Machine-learning estimates, not calculations

[ML-r2SCAN+rVV10] orthorhombic La2TiO5 (001) on top of tetragonal BaTiO3 (110): ideal work of separation = 1.55 J/m^2
[ML-r2SCAN+rVV10] trigonal Nd2O2S (0001) on top of monoclinic YTaO4 (010): ideal work of separation = 1.24 J/m^2
[ML-r2SCAN+rVV10] CsCl-type VTc (111) on top of cubic Yb (110): ideal work of separation = 2.73 J/m^2
[ML-r2SCAN+rVV10] orthorhombic VB (111) on top of hexagonal KSnAs (10-10) (remark: this method failed a lab check: work of separation): ideal work of separation = 1.38 J/m^2
[ML-r2SCAN+rVV10] cubic LaS (100) on top of tetragonal SnO2 (110) (remark: this method failed a lab check: work of separation): ideal work of separation = 2.39 J/m^2
[ML-r2SCAN+rVV10] cubic SrMg (111) on top of cubic TiCoSb (110) (remark: this method failed a lab check: work of separation): ideal work of separation = 1.92 J/m^2
[ML-r2SCAN+rVV10] CsCl-type TbMg (100) on top of trigonal Sm2O2S (01-11) (remark: this method failed a lab check: work of separation): ideal work of separation = 1.95 J/m^2
[ML-r2SCAN+rVV10] cubic C (110) on top of orthorhombic AlGaN2 (010) [wurtzite (10-10)]: ideal work of separation = 2.38 J/m^2
[ML-r2SCAN+rVV10] tetragonal Nb5Se4 (100) on top of trigonal Nd2O2Se (0001) (remark: this method failed a lab check: work of separation): ideal work of separation = 0.45 J/m^2
[ML-r2SCAN+rVV10] trigonal IrGe4 (10-11) on top of hexagonal InGaO3 (0001) (remark: this method failed a lab check: work of separation): ideal work of separation = 1.12 J/m^2
[ML-r2SCAN+rVV10] D88 Ti5Si3 (10-10) on top of face-centered cubic Ag (110): ideal work of separation = 2.95 J/m^2
[ML-r2SCAN+rVV10] face-centered cubic Pt (111) on top of hexagonal MoSe2 (0001) (remark: this method failed a lab check: work of separation): ideal work of separation = 1.25 J/m^2
[ML-r2SCAN+rVV10] cubic La (111) on top of hexagonal MoP (10-11): ideal work of separation = 3.21 J/m^2
[ML-r2SCAN+rVV10] tetragonal ZnGeP2 (110) on top of antifluorite Na2O (110): ideal work of separation = 1.55 J/m^2
[ML-r2SCAN+rVV10] cubic CsPbF3 (100) on top of cubic SrTe (100): ideal work of separation = 0.66 J/m^2
[ML-r2SCAN+rVV10] orthorhombic Sr3P4 (110) on top of cubic RbF (100): ideal work of separation = 0.51 J/m^2